These notes report only estimates from a machine-learned model of what the named methods would give, not calculations or measurements. Some random noise has been added.

The estimated HSE06 number for the neutral binding energy (referenced to the two isolated neutral defects, positive if pairing is favoured) of Ba on a host lattice site adjacent to one Co atom in an interstitial position in Ge (Fd-3m) is 1.9 eV.
This section concerns the CuZn(110)/molybdenum disilicide-type WSi2(001) interface after the addition of 1.1e15 atoms/cm² of O (remark: not checked against measurements), whose work of separation after relaxation in estimated r2SCAN is 0.75 J/m2.
Method: estimated HSE06; property: pair binding strength (energy by which the neutral pair lies below its separate neutral constituents); structure: the Ag_Si substitutional defect as a nearest neighbour of the Ta interstitial in SiGe (F-43m); value: about 1.7 eV.
The predicted binding energy for the Mo interstitial and Cu at an interstitial site in adjacent positions in the Ge lattice (remark: all defects neutral), using estimated HSE06, is about 0.7 eV.
The short answer is that the estimated HSE06 interstitial-to-cluster binding energy for S at an interstitial site bound to a vacant site bordered by one Sn in substitutional positions in Si (Fd-3m) (remark: all defects neutral) is about 4.04 eV.
Note on monolayer MoS2 with H occupying one S site sitting right next to one Mn atom in place of a host Mo atom: neutral-pair binding energy (positive when the pair is more stable than its separate neutral parts) with estimated HSE06 is about 1.0 eV.
Next is C occupying one Si site placed at the IrSi-on-Si(110) interface (remark: an idealized interface), where estimated r2SCAN puts the solute segregation energy (energy with the dopant at its preferred interface site less that with it in the semiconductor) at 0.3 eV.
Property: separation energy per unit area (after relaxation, impurity kept on the side that minimizes the energy); system: Cu(001) on ZrO2-ended BaZrO3(001) (cubic perovskite structure) with N at a dose of 8.0e14 cm^-2 trapped beneath the film (remark: this method failed a lab check: a work of adhesion's change between two substrates); estimated r2SCAN+rVV10 value: about 0.4 J/m2.
